According to ML-HSE06, Rb6ScSb3 [P2_1/m, no. 11] has an estimated smallest direct gap of 1.38 eV.
At the ML-HSE06 level, Cs2LiSc3F12 [R-3m, no. 166] shows an estimated smallest direct gap of 8.66 eV.
According to ML-r²SCAN+rVV10, C5H6AgNO3 [P2_1, no. 4] has an estimated smallest direct gap of 3.72 eV.
At the ML-HSE06 level, Sc3Fe3Au2O12 [Amm2] shows an estimated smallest direct gap of 2.72 eV.
At the ML-HSE06 level, SnTaF6 [Ia-3, no. 206] shows an estimated smallest direct gap of 2.04 eV.
At the ML-HSE06 level, Cu5O8 [P4_32_12, no. 96] shows an estimated smallest direct gap of 1.41 eV.
According to ML-r²SCAN+U, In4SnO7 [Pmn2_1, no. 31] has an estimated smallest direct gap of 1.81 eV.
At the ML-HSE06 level, Fr2NaTlCl6 [P6_322, no. 182] shows an estimated smallest direct gap of 3.31 eV.
According to ML-HSE06, BaIrMgO6 [P312, no. 149] has an estimated smallest direct gap of 1.09 eV.
According to ML-GW (G₀W₀@r²SCAN), Ca3TiO5 [R3m, no. 160] has an estimated smallest direct gap of 5.33 eV.
According to ML-r²SCAN+rVV10, KCaCdBr5 [C2/c, no. 15] has an estimated smallest direct gap of 3.92 eV.
According to ML-r2SCAN, SrAgP [I41md] has an estimated smallest direct gap of 0.60 eV.
According to ML-r2SCAN, LiMgScTeSe2 [R3m, no. 160] has an estimated smallest direct gap of 1.77 eV.
At the ML-HSE06 level, Na2Li5Co3Te2S6 [Pc, no. 7] shows an estimated smallest direct gap of 1.78 eV.
At the ML-r²SCAN+U level, Sr3HgCo2O6 [Pnma] shows an estimated smallest direct gap of 1.60 eV.
According to ML-HSE06, NaBeVO4 [I-4] has an estimated smallest direct gap of 5.34 eV.
At the ML-r²SCAN+rVV10 level, C6H5CuN4O2S [P2_1/c, no. 14] shows an estimated smallest direct gap of 1.14 eV.
According to ML-HSE06, Na3AgNp2S6 [C2/m, no. 12] has an estimated smallest direct gap of 1.65 eV.
According to ML-HSE06, Ag2CuAlF6 [C2/m, no. 12] has an estimated smallest direct gap of 2.77 eV.
According to ML-r²SCAN+rVV10, BNbWS5 [Pm] has an estimated smallest direct gap of 1.27 eV.
At the ML-HSE06 level, TaTlPb2C2O10 [P-1, no. 2] shows an estimated smallest direct gap of 4.24 eV.
At the ML-HSE06 level, NaCl11 [P-1, no. 2] shows an estimated smallest direct gap of 3.44 eV.
At the ML-r²SCAN+rVV10 level, Ba18Sr10Nb4Si6S3O23 [P21] shows an estimated smallest direct gap of 0.83 eV.
At the ML-HSE06 level, Mn2GeO6 [C2/m] shows an estimated smallest direct gap of 3.43 eV.
According to ML-GW (G₀W₀@r²SCAN), La3MgAlSe7 [P6_3, no. 173] has an estimated smallest direct gap of 3.50 eV.
According to ML-HSE06, Cs3Mg2PaS6 [C2/m] has an estimated smallest direct gap of 3.29 eV.
At the ML-r2SCAN level, CdMn3O7 [R-3, no. 148] shows an estimated smallest direct gap of 2.24 eV.
According to ML-HSE06+D3, Na6Se2S [P31m] has an estimated smallest direct gap of 2.92 eV.
At the ML-r²SCAN+U level, Fe2Ni2O7 [C2/m, no. 12] shows an estimated smallest direct gap of 0.67 eV.
According to ML-HSE06, K5RbF6 [P42/mbc] has an estimated smallest direct gap of 8.17 eV.
According to ML-r²SCAN+U, Ag2Cr2O7 [I41/a] has an estimated smallest direct gap of 1.47 eV.
At the ML-HSE06 level, Sr3Cu2O5 [P1] shows an estimated smallest direct gap of 2.96 eV.